Machine-learning estimates, not calculations

* GaAs, F_As + V_As complex [-1], zinc-blende: ML-predicted r2SCAN migration enthalpy 2.54 eV
* Si [Fd-3m], Ti interstitial in the +2 charge state, diamond-cubic: surrogate HSE06 diffusion barrier 1.52 eV